Machine-learning estimates, not calculations

estimated HSE06 predicts that a defect pair of a Sn atom occupying a C lattice site and a Ti atom occupying a C lattice site in 4H-SiC has a pairing energy for (Sn_C-Ti_C)• formed from Sn_C× + Ti_C• (energy released on pairing) of 0.64 eV.

surrogate HSE06 predicts that a defect pair of a Fe atom occupying a Ga lattice site and the Ga self-interstitial in wurtzite GaN (remark: shallow levels aren't counted) has an Ec − ε(3+/2+) of 2.6 eV.

ML-HSE06 predicts that a defect pair of a C atom occupying a Cd lattice site and a C atom occupying a Cd lattice site in zinc-blende CdTe has a pairing energy for (C_Cd-C_Cd)•••• formed from C_Cd•• + C_Cd•• (energy released on pairing) of -0.54 eV.

ML-HSE06 gives a defect pair of a Ge atom occupying a Mg lattice site and a Sc atom occupying a Mg lattice site in MgO [Fm3̄m] (remark: shallow levels aren't counted) an ε(−/3−) − Ev of 6.53 eV.

estimated r2SCAN gives interstitial vanadium diffusion in monoclinic ZrO₂ (charge state +2) a migration barrier of 2.71 eV.

ML-estimated HSE06 gives a defect pair of Pd at a substitutional site and an interstitial Li atom in Si-I (remark: shallow levels aren't counted) an Ec − ε(0/−) of 0.22 eV.

estimated r2SCAN gives the In–vacancy pair moving on the Zn sublattice in wurtzite ZnO (charge state -1) a migration barrier of 1.21 eV.

ML-HSE06 predicts that C on Al's site next to P on Al's site in α-Al2O3 [R-3c] has a pairing energy for (C_Al-P_Al)• formed from C_Al• + P_Al× (energy released on pairing) of 2.79 eV.

estimated HSE06 predicts that a defect pair of a Ga atom occupying a N lattice site and a Si atom occupying a B lattice site in h-BN [P6₃/mmc] (remark: shallow levels aren't counted) has an Ec − ε(+/0) of 3.11 eV.

estimated HSE06 gives a defect pair of a B atom occupying a Hf lattice site and a Sn atom occupying a Hf lattice site in monoclinic HfO₂ [P2₁/c] (remark: shallow levels aren't counted) an ε(−/3−) − Ev of 4.4 eV.

estimated HSE06 gives Cu on Ga's site next to Mo on Ga's site in β-Ga2O3 [C2/m] a pairing energy for Fermi level at the host's own trapped hole's level (energy released on pairing) of -0.05 eV.

ML-estimated HSE06 gives a defect pair of a B atom occupying an Al lattice site and a Ta atom occupying an Al lattice site in wurtzite AlN a pairing energy for (B_Al-Ta_Al)′′ formed from B_Al× + Ta_Al′′ (energy released on pairing) of 0.73 eV.

ML-predicted r2SCAN predicts that the N–vacancy pair moving on the P sublattice in zinc-blende GaP (charge state +1) has a migration barrier of 2.76 eV.

ML-HSE06 gives a defect pair of In at a substitutional site and Zn at a substitutional site in diamond-cubic Ge [Fd3̄m] a pairing energy for neutral defects (energy released on pairing) of 0.06 eV.

surrogate HSE06 predicts that a defect pair of an Al atom occupying a Ti lattice site and a Ca atom occupying a Ti lattice site in rutile (TiO₂) has a pairing energy for neutral defects (energy released on pairing) of 0.66 eV.

ML-HSE06 gives Re on Ga's site next to Sn on Ga's site in zinc-blende GaAs [F-43m] (remark: shallow levels aren't counted) an ε(+/0) − Ev of 1.02 eV.

ML-HSE06 gives a defect pair of a Be atom occupying a Zr lattice site and a Mg atom occupying a Hf lattice site in ordered Hf₀.₅Zr₀.₅O₂ [Pc] (ordered alloy structure) (remark: shallow levels aren't counted) an ε(2−/4−) − Ev of 1.92 eV.

estimated HSE06 predicts that a defect pair of an Al atom occupying a Zn lattice site and an interstitial O atom in zinc-blende ZnS has a pairing energy for (Al_Zn-Oᵢ)′ formed from Al_Zn• + Oᵢ′′ (energy released on pairing) of 1.29 eV.

surrogate r2SCAN predicts that the Lu–vacancy pair moving on the Y sublattice in rhombohedral YOF (charge state -3) has a migration barrier of 3.18 eV.

surrogate HSE06 gives a defect pair of a Lu atom occupying a Ga lattice site and a Mg atom occupying a Zn lattice site in InGaZnO₄ [P2/m] (ordered alloy structure) (remark: shallow levels aren't counted) an ε(+/0) − Ev of 0.1 eV.

surrogate HSE06 gives a defect pair of a Be atom occupying a W lattice site and a Mn atom occupying a W lattice site in 2H-WSe₂ a pairing energy for (Be_W-Mn_W)× formed from Be_W′ + Mn_W• (energy released on pairing) of 0.63 eV.

ML-predicted HSE06 gives a defect pair of a Mo atom occupying a Hf lattice site and a Ti atom occupying a Hf lattice site in HfSiO₄ [I4₁/amd] a pairing energy for (Mo_Hf-Ti_Hf)′′ formed from Mo_Hf′ + Ti_Hf′ (energy released on pairing) of -0.12 eV.

estimated HSE06 gives a defect pair of a Li atom occupying an In lattice site and an interstitial Ni atom in zinc-blende InP a pairing energy for (Li_In-Niᵢ)× formed from Li_In′ + Niᵢ• (energy released on pairing) of 1.91 eV.